A fitted model's guesses for known or invented materials.

With ML-r2SCAN, we obtain for amorphous B0.43H0.34N0.17Si0.06 (1.718 g/cc) (remark: a learned potential made the glass) a static dielectric constant of 5.94. Calculations on amorphous In27Pb35Se38 with ML-r2SCAN+rVV10 (remark: a learned potential made the glass) yield a dens. of 7.09 g/cc. Calculations on BaSr6HI9Cl6 (space group P4/n, tetragonal) (300 K) with ML-r2SCAN+rVV10 yield an isotope-pure lattice thermal conductivity (LTC) of 0.47 W/m-K. Calculations on amorphous Ga0.84Sc0.13La0.03OxNy (N/(N+O) = 0.28) with an ML model of a learned potential yield a dens. of 4.44 g/cc. With ML-HSE06+SOC, we obtain for In0.6875Ga0.3125As/MgSe on InP(001) (remark: this method failed a lab check) a barrier height for electrons going from In0.6875Ga0.3125As to MgSe of 1.16 eV. Calculations on an isolated Ga solute atom in face-centered cubic aluminum with ML-r2SCAN yield a dissolution energy from the elemental solute of 0.30 eV. With ML-r2SCANh, we obtain for Sr8Pt7SiTe8O48 (space group P312, trigonal) an estimated energy band gap of 3.81 eV. With ML-r2SCAN, we obtain for a Zn3Ta/a-HfO2 stack, interfacial oxygen 4.5 nm⁻² (remark: a learned potential made the glass; this method failed a lab check) a Φ_m,eff of 4.33 eV.